Machine-learning estimates for materials that may not exist

With ML-r2SCAN, we obtain for a single tin impurity atom in Cr (chromium metal) [P4132] an E_sol relative to the pure solute element of 0.87 eV.
With ML-r2SCAN, we obtain for a dilute Ti solute in Cu [Fm-3m] an E_sol relative to the pure solute element of 0.26 eV.